* Mg3BN3(10-12)/TiO2(110) [P42/mnm] stack: ML-r2SCAN+rVV10 (remark: this method failed a lab check) work of separation 1.76 J/m²
* InP(110)/CuFeO2(01-12) stack: ML-r2SCAN+rVV10 (remark: this method failed a lab check) work of separation 0.78 J/m²